ML estimates for materials that may not exist

When amorphous gold-tantalum (53 at.% Au and 47 at.% Ta) is calculated with ML-r²SCAN (remark: a learned potential made the glass), the formation energy is 0.04 eV/atom.

We ran ML-r²SCAN on amorphous zirconium-hafnium (69 at.% Zr and 31 at.% Hf) (remark: a learned potential made the glass) and found that its formation energy is 0.13 eV/atom.

When non-crystalline B-Mg-O (cation ratio B:Mg = 59:41) is calculated with ML-r2SCAN+rVV10 (remark: a learned potential made the glass), the formation energy is -2.72 eV/atom.

We ran ML-r2SCAN+rVV10 on non-crystalline C:H (27 at.% H, density 2.789 g/cm³) (remark: a learned potential made the glass) and found that its formation energy is 0.40 eV/atom.

We ran ML-r2SCAN+rVV10 on non-crystalline silicon-sulfur (57 at.% Si and 43 at.% S) (remark: a learned potential made the glass) and found that its formation energy is -0.30 eV/atom.

We ran ML-r2SCAN+rVV10 on non-crystalline tin-tantalum-tellurium (8 at.% Sn, 5 at.% Ta and 87 at.% Te) (remark: a learned potential made the glass) and found that its formation energy is 0.03 eV/atom.

We ran ML-r2SCAN+rVV10 on non-crystalline B-Si-K-O (cation ratio B:Si:K = 48:46:6) (remark: a learned potential made the glass) and found that its formation energy is -2.75 eV/atom.

We ran ML-r2SCAN+rVV10 on non-crystalline B-Si-P-O (cation ratio B:Si:P = 41:39:20) (remark: a learned potential made the glass) and found that its formation energy is -2.63 eV/atom.

When amorphous Bi33S67 is calculated with ML-r2SCAN+rVV10 (remark: a learned potential made the glass), the formation energy is -0.18 eV/atom.

We ran ML-r2SCAN+rVV10 on non-crystalline lead-germanium-arsenic (13 at.% Pb, 10 at.% Ge and 77 at.% As) (remark: a learned potential made the glass) and found that its formation energy is 0.04 eV/atom.

We ran ML-r2SCAN+rVV10 on non-crystalline SiC0.724 (density 2.406 g/cm³) (remark: a learned potential made the glass) and found that its formation energy is 0.31 eV/atom.

We ran ML-r²SCAN on amorphous Ni80Ti14Mo6 (remark: a learned potential made the glass) and found that its formation energy is -0.10 eV/atom.

When amorphous Ba42Sn37Sr21 oxide is calculated with ML-r2SCAN+rVV10 (remark: a learned potential made the glass), the formation energy is -2.52 eV/atom.

We ran ML-r2SCAN+rVV10 on non-crystalline (La0.91B0.09)2O3 (remark: a learned potential made the glass) and found that its formation energy is -3.60 eV/atom.

We ran ML-r2SCAN+rVV10 on non-crystalline arsenic-antimony-selenium-sulfur (13 at.% As, 36 at.% Sb, 41 at.% Se and 10 at.% S) (remark: a learned potential made the glass) and found that its formation energy is -0.13 eV/atom.

When non-crystalline Bi-Sn-Hf-O (cation ratio Bi:Sn:Hf = 51:40:9) is calculated with ML-r2SCAN+rVV10 (remark: a learned potential made the glass), the formation energy is -1.82 eV/atom.

We ran ML-r2SCAN+rVV10 on amorphous Si75Y14Mg11 oxide (remark: a learned potential made the glass) and found that its formation energy is -3.09 eV/atom.

When non-crystalline Al-Si-Ge-O (cation ratio Al:Si:Ge = 47:44:9) is calculated with ML-r2SCAN+rVV10 (remark: a learned potential made the glass), the formation energy is -2.91 eV/atom.

We ran ML-r2SCAN+rVV10 on amorphous Ge67Lu23Ga10 oxide (remark: a learned potential made the glass) and found that its formation energy is -2.17 eV/atom.

When non-crystalline germanium-arsenic-antimony-selenium (43 at.% Ge, 13 at.% As, 14 at.% Sb and 30 at.% Se) is calculated with ML-r2SCAN+rVV10 (remark: a learned potential made the glass), the formation energy is -0.01 eV/atom.

We ran ML-r2SCAN+rVV10 on non-crystalline titanium-zirconium-nitrogen (50 at.% Ti, 47 at.% Zr and 3 at.% N, density 2.896 g/cm³) (remark: a learned potential made the glass) and found that its formation energy is 0.19 eV/atom.

When amorphous N92Si8 oxide is calculated with ML-r2SCAN+rVV10 (remark: a learned potential made the glass), the formation energy is -1.15 eV/atom.

We ran ML-r2SCAN+rVV10 on non-crystalline aluminum-tellurium-selenium (23 at.% Al, 52 at.% Te and 25 at.% Se) (remark: a learned potential made the glass) and found that its formation energy is -0.32 eV/atom.

When amorphous La53Si47 oxynitride with 49% N is calculated with ML-r2SCAN+rVV10 (remark: a learned potential made the glass), the formation energy is -2.46 eV/atom.